{"formula": "Ta3O7F(110) surface", "sg": "Cmm2, orthorhombic", "xc": "ML-r2SCAN", "IP [eV]": 7.77}